Estimates, from a fitted model

For each compound: ML-estimated average atomic volume [Å³/atom]; ML-estimated Debye temperature [kelvin]; ML-estimated enthalpy of formation ΔH_f [eV/atom]; ML-estimated point of fusion [K]; ML-estimated linear thermal expansion coefficient [10⁻⁶ K⁻¹]
Ni9P4H2O20 | 10.10 548 -1.82 1550 10
YSn2Pd5 | 17.59 225 -0.81 1528 14
K4V6Se3O24 | 14.85 310 -1.98 881 24
Sr2Gd2CdB2O9 | 12.97 381 -3.10 1749 10
HoLi2SO5F | 11.34 447 -2.80 1285 17
P21/m Na3MgAsCO7 | 12.06 444 -2.11 1135 19
Sr2MgCu2I2O2 | 21.1 224 -1.82 1260 18
F-43m LiLa4Os | 30.1 157 -0.15 999 13
Ca2P2H10CBr2S11 | 17.90 235 -0.59 622 24
Pr2Mn3Cu9Sb7 | 18.98 248 -0.34 1172 16
HfS2O8 | 11.52 439 -2.14 1112 9
RbNa3SnSe4 | 30.1 168 -1.09 950 27
Ba2NBr | 29.1 187 -1.52 1394 17
Pnma K2FeF4 | 15.84 338 -2.83 1032 23
SrTm2FeO5 | 12.93 387 -3.22 2109 10
YCoS3 | 18.58 346 -1.40 1427 12
P-3m1 Mg(CdAs)2 | 22.6 231 -0.39 1185 18
Be2ZnN2 | 8.45 767 -0.86 1775 9
Dy5B2Br9 | 27.5 178 -1.75 1211 22
Li2Gd3MoH13O15 | 9.70 370 -1.90 820 19
KH3.94C2S2N3F0.06 | 14.13 241 -0.18 438 31
NdCrSi3 | 16.76 381 -0.54 1566 12
ErZnTe2ClO6 | 16.47 261 -1.94 1198 14
FeSiP3S11 | 23.1 257 -0.47 882 13
SrSiSnO5 | 12.93 465 -2.85 1893 9
P21/c BiH7C4SBr2O2 | 14.25 189 -0.36 488 26
W2Ta2O7 | 11.61 431 -2.44 2006 4.6
B10P3Cl5 | 14.65 520 -0.62 1106 13
PbMo6O8 | 12.50 345 -1.62 1615 10
La5C2I9 | 36.7 140 -1.54 1210 20
C2/m Cl3Zn2SbO6 | 16.82 266 -1.11 792 20
Fm-3m Ba0.4Pb0.6S | 29.0 195 -1.27 1426 17